Neural-network predictions (not simulated directly):

crystal	space group	case	method	remark	result
Pt3Sn(111) contact to ML SnS2	-	-	ML-r2SCAN+rVV10	-	unrelaxed work of separation 1.25 J/m²
Sr2CuAgSe2	P-6m2	(20-21) surface, from the bulk band edges	ML-HSE06	-	ionization energy 3.42 eV
Ba0.5Pb0.5Zr0.5Hf0.5O3–Ba0.5Ca0.5SnO3 heterointerface, strained to KTaO3 (001)	-	-	an ML model of a dielectric-dependent hybrid + spin-orbit coupling	this method failed a lab check	hole barrier from the first layer into the second 1.28 eV
crystalline Hf3Bi electrode on amorphous Al2O3, with 2 interfacial O atoms per nm²	-	-	ML-r2SCAN	a learned potential made the glass; this method failed a lab check	effective work function 3.61 eV